Al0.4Bi0.32Hf0.28O0.45N0.8 glass | ML-r2SCAN+rVV10 (remark: a learned potential made the glass) | mass per unit volume: 7.31 g/cm^3
In0.5625Al0.4375As/Ge interface grown on InP(001) | ML-HSE06 with spin–orbit coupling (remark: this method failed a lab check) | valence band offset of the first layer with respect to the second layer: -0.88 eV
face-centered cubic Ag(110) grown on tetragonal Bi2OS2(001) | ML-r2SCAN+rVV10 (remark: this method failed a lab check) | work of separation: 0.92 J/m2
Te63Ge22Sb15 glass | an ML model of a learned potential | density (d): 5.66 g/cm^3